Estimates for ideal, clean interfaces

Calculations on Fm-3m Al(111) on Fd-3m LuRh2(111) with estimated r2SCAN+rVV10 yield a separation work of 4.3 J/m^2.
Calculations on a Re(0001)/W5Si3(110) junction with estimated r2SCAN+rVV10 yield a separation work of 5.5 J/m^2.